Surrogate-model predictions

Formula, Symmetry, Case, Theory, "Pair binding energy ((Lu_Hf–Vac_Hf)× from Lu_Hf′ + Vac_Hf•, energy released on pairing) [eV]"
monoclinic HfO₂, P2₁/c, Vac_Hf-Lu_Hf associate, ML-HSE06 hybrid DFT, 0.6